## monoclinic C13H17BrO5S (P2_1), oxygen interstitial (O_i)
ML-HSE06 results
remark: further charges may be stable
E(+/0) - E_VBM: 0.49 eV

## tetragonal Zr4Fe4Si7 (100) (I4/mmm)
ML-r²SCAN results
vacuum work function: 4.23 eV

## rhombohedral LiSr7Bi3Te3 (01-12) (R3)
ML-r2SCAN+rVV10 results
E_vac − E_VBM: 3.75 eV

## C15 SrPt2 (100)
ML-r2SCAN+rVV10 results
surface energy σ: 1.44 J/m2

## rhombohedral Th5Np3S8 (R-3m)
ML-r²SCAN results
formation enthalpy: -1.99 eV per atom

## tetragonal K6Fe2O5 (P4_2/mnm)
ML-HSE06 results
ion-clamped dielectric constant: 2.93

## triclinic Rb2IBiO6 (P1)
ML-HSE06 results
ion-clamped dielectric constant: 3.62

## Pr0.8Sc0.2O1.5 on a 4H-SiC substrate
ML-r2SCAN with hybrid band edges results
remark: a learned potential made the glass; this method failed a lab check; 4f levels left out
conduction-edge offset (Pr0.8Sc0.2O1.5 minus 4H-SiC): -0.02 eV

## largely disordered Au3Lu on amorphous ZrO2
ML-r²SCAN results
remark: a learned potential made the glass
work per unit area to separate the interface without relaxation: 2.59 J/m2

## Ta5Sb4 in contact with ZnO (10-10)
ML-r2SCAN with HSE06 band edges results
remark: this method failed a lab check
Schottky barrier Φ_n: -0.14 eV

## Fm-3m NdS (100) on Im-3m Ta (110), fit 4
ML-r2SCAN+rVV10 results
remark: this method failed a lab check
W_sep: 1.99 J/m2

## orthorhombic Na5ReN4 (Pmmn)
ML-r²SCAN results
electron effective mass m*: 1.21 m₀

## non-crystalline Si0.83Ga0.17O0.766N0.766
ML-r²SCAN results
remark: a learned potential made the glass
static dielectric constant: 7.15

## monoclinic SrMgB2O5 (P2_1/c), lithium dopant on a strontium site (LiSr), defect formation energy minimized over growth conditions
ML-r2SCAN with HSE06 band edges results
remark: further charges may be stable
defect formation energy at mid-gap: 0.64 eV

## Al4C3 (I-43d), (110) surface, from the bulk band edges
ML-HSE06 results
E_vac − E_VBM: 4.94 eV

## triclinic MgBe3B4N4O4 (P-1)
ML-r²SCAN results
remark: without LO-TO splitting
highest phonon wavenumber at q = 0 (without LO–TO splitting): 1365 cm⁻¹

## CdTe0.9375Se0.0625–Ga0.0625In0.9375P heterointerface (substrate: CdTe(001))
ML-HSE06 with spin–orbit coupling results
remark: this method failed a lab check
valence band discontinuity ΔE_v (positive if higher in CdSe0.0625Te0.9375): -0.16 eV

## amorphous Ga94Sn6 oxide
ML-r²SCAN results
remark: a learned potential made the glass
static dielectric constant: 11.5

## FrAlTe2 (C2/c), neutral Te vacancy, Te-rich
ML-r2SCAN+rVV10 results
defect formation energy: 2.86 eV

## Li2ScTiS4 (P2/m), neutral Ti vacancy, Ti-rich
ML-r2SCAN+rVV10 results
defect formation energy: 3.53 eV

## MgLa4AgAlSn (Ima2)
ML-r²SCAN results
bulk modulus B: 47.4 GPa

## monoclinic Zr2Ta2ZnO10 (Cm), temp. 300 K
ML-r²SCAN results
phonon thermal conductivity of the isotopically pure crystal: 3.5 W/mK

## body-centered cubic aluminium, Se in dilute solid solution
ML-r²SCAN results
enthalpy of dissolution of the solute from its elemental form: 1.01 eV

## Pt(111) on N-ended TaN(11−21) (ε-TaN structure)
ML-r2SCAN+rVV10 results
remark: this method failed a lab check
W_sep: 3.32 J/m2

## tetragonal CaMg5Fe4IrPt2 (P4_2/mnm)
ML-r²SCAN results
formation enthalpy: -0.31 eV per atom

## trigonal Sr2Mg3S5 (P3), neutral vacancy on the magnesium sublattice (VMg), Mg-rich chemical potentials
ML-r2SCAN+rVV10 results
defect formation energy: 4.79 eV

## orthorhombic Al8O7Cl8 (001) (Cmm2)
ML-r²SCAN results
surface energy σ: 0.14 J/m2

## orthorhombic Y2AgNiO5 (120) (Pna2_1)
ML-RPBE results
H adsorption energy (RPBE): -1.67 eV

## MgZr4GaCu4 (P3c1)
ML-r²SCAN results
estimated VBM–CBM gap: 0.00 eV

## LaOs2 in contact with InAlAs2 (001)
ML-r2SCAN with HSE06 band edges results
remark: this method failed a lab check
Schottky barrier Φ_n: 0.17 eV

## hexagonal Lu4NiGe3O13 (P6_3)
ML-r²SCAN results
shear modulus μ: 57 GPa

## P2_1/m ZrSe3 (001) on R-3 ZnPtF6 (01-12)
ML-r2SCAN+rVV10 results
remark: this method failed a lab check
W_sep: 0.23 J/m2